Surrogate-model predictions

At the ML-predicted r2SCAN+rVV10 level, Fe(110) (Im3̄m) on a Hf₂Ge(112) (I4/mcm) substrate shows an interfacial work of separation of 3.8 J/m^2.

At the ML-predicted r2SCAN+rVV10 level, Ni₃Se₂(112̄0) (R32) on a MnSb(101̄0) (P6₃/mmc) substrate shows an interfacial work of separation of 2.28 J/m^2.

According to ML-predicted r2SCAN+rVV10, CuZn(110) bonded to NaCl(001) (rock salt type) (remark: this method failed a lab check: a work of adhesion's change between two substrates) has an interfacial work of separation of 0.36 J/m^2.

According to ML-predicted r2SCAN+rVV10, TiSb₂(112) (I4/mcm) on a NdGa₂(0001) (P6/mmm) substrate has an interfacial work of separation of 2.34 J/m^2.

According to ML-predicted r2SCAN+rVV10, Fm-3m CoSi2(111) on Pnma TiSi(001) has an interfacial work of separation of 3.54 J/m^2.

According to ML-predicted r2SCAN+rVV10, Ti₅Se₄(110) (I4/m) on an YNi₂(110) (Fd3̄m) substrate has an interfacial work of separation of 2.34 J/m^2.

According to ML-predicted r2SCAN+rVV10, MoP(0001) (P6̄m2) on an IrGe₄(0001) (P3₁21) substrate has an interfacial work of separation of 4.01 J/m^2.

At the ML-predicted r2SCAN+rVV10 level, Fe(100) (Im3̄m) on an AlInAs₂(100) (P4̄m2) [zincblende (110)] substrate (remark: this method failed a lab check: work of separation) shows an interfacial work of separation of 2.53 J/m^2.

According to ML-predicted r2SCAN+rVV10, Mg(0001) (P6₃/mmc) on a PbSe(110) (Fm3̄m) substrate (remark: this method failed a lab check: work of separation) has an interfacial work of separation of 0.71 J/m^2.

According to ML-predicted r2SCAN+rVV10, Fddd TiGe2(111) on Fm-3m ErAs(100) has an interfacial work of separation of 1.08 J/m^2.

At the ML-predicted r2SCAN+rVV10 level, Fm-3m DyH2(110) on F-43m SiC(110) (remark: this method failed a lab check: work of separation) shows an interfacial work of separation of 2.4 J/m^2.

At the ML-predicted r2SCAN+rVV10 level, SrRuO₃(010) (Pnma) on a CaI₂(0001) (P3̄m1) substrate (remark: this method failed a lab check: work of separation) shows an interfacial work of separation of 0.45 J/m^2.

According to ML-predicted r2SCAN+rVV10, AuSn(0001) (P6₃/mmc) on a Mo(110) (Im3̄m) substrate has an interfacial work of separation of 3.25 J/m^2.

At the ML-predicted r2SCAN+rVV10 level, Pt₃Ge(101) (I4/mcm) on a La₄Ti₃O₁₂(0001) (R3̄) substrate (remark: this method failed a lab check: work of separation) shows an interfacial work of separation of 1.29 J/m^2.

According to ML-predicted r2SCAN+rVV10, Ta(100) (Im3̄m) on a Ni₃Sn₄(201̄) (C2/m) substrate has an interfacial work of separation of 3.56 J/m^2.

According to ML-predicted r2SCAN+rVV10, CuSe₂(010) (Pnnm) on a Sr₂NI(101̄4) (R3̄m) substrate (remark: this method failed a lab check: work of separation) has an interfacial work of separation of 0.87 J/m^2.

According to ML-predicted r2SCAN+rVV10, Fm-3m LuS(100) on P42/mnm IrO2(100) has an interfacial work of separation of 3.9 J/m^2.

According to ML-predicted r2SCAN+rVV10, YMg(110) (Pm3̄m) on a NbAs(103) (I4₁md) substrate has an interfacial work of separation of 2.5 J/m^2.

At the ML-predicted r2SCAN+rVV10 level, NbC(100) (Fm3̄m) on a K₂PtCl₄(001) (P4/mmm) substrate (remark: this method failed a lab check: work of separation) shows an interfacial work of separation of 0.29 J/m^2.

At the ML-predicted r2SCAN+rVV10 level, La(111) bonded to RhSi(001) (FeSi type) (remark: this method has passed no lab check, and failed one on pairs that react) shows an interfacial work of separation of 3.02 J/m^2.

According to ML-predicted r2SCAN+rVV10, Ag(111) on Mo-ended SrMoO3(001) (cubic perovskite structure) (remark: this method has passed no lab check, and failed one on pairs that react) has an interfacial work of separation of 1.33 J/m^2.

At the ML-predicted r2SCAN+rVV10 level, Pd₇Se₄(010) (P2₁2₁2) on an Y₄C₅(110) (Pbam) substrate shows an interfacial work of separation of 2.53 J/m^2.

At the ML-predicted r2SCAN+rVV10 level, Ti₂AlC(0001) (P6₃/mmc) on an AlAs(110) (F4̄3m) substrate (remark: this method failed a lab check: work of separation) shows an interfacial work of separation of 2.86 J/m^2.

At the ML-predicted r2SCAN+rVV10 level, WC(112̄0) (P6̄m2) on a Bi₂MgO₆(101) (P4₂/mnm) substrate (remark: this method failed a lab check: work of separation) shows an interfacial work of separation of 5.71 J/m^2.

According to ML-predicted r2SCAN+rVV10, Pm-3m Ti3AlN(100) on P4/mmm BaNb4O6(100) has an interfacial work of separation of 4.43 J/m^2.

At the ML-predicted r2SCAN+rVV10 level, WSi₂(001) (I4/mmm) on an Ir₃Si(001) (I4/mcm) substrate shows an interfacial work of separation of 5.21 J/m^2.

According to ML-predicted r2SCAN+rVV10, Ga₂Te₅(121) (I4/m) on a Tb₂O₂Te(103) (I4/mmm) substrate has an interfacial work of separation of 0.65 J/m^2.

According to ML-predicted r2SCAN+rVV10, P4/mmm FePt(101) on Pm-3m CoGa(111) has an interfacial work of separation of 3.72 J/m^2.

At the ML-predicted r2SCAN+rVV10 level, SrMg(111) (Pm3̄m) on an OsP₂(001) (Pnnm) substrate (remark: this method failed a lab check: work of separation) shows an interfacial work of separation of 2.82 J/m^2.

At the ML-predicted r2SCAN+rVV10 level, ZrTe₃(101̄) (P2₁/m) on a Ta₂C(0001) (P3̄m1) substrate shows an interfacial work of separation of 2.64 J/m^2.

At the ML-predicted r2SCAN+rVV10 level, TaP(101) (I4₁md) on a TaB(010) (Cmcm) substrate shows an interfacial work of separation of 4.41 J/m^2.

At the ML-predicted r2SCAN+rVV10 level, Ca(100) (Fm3̄m) on an AgCl(100) (Fm3̄m) substrate (remark: this method failed a lab check: work of separation) shows an interfacial work of separation of 1.79 J/m^2.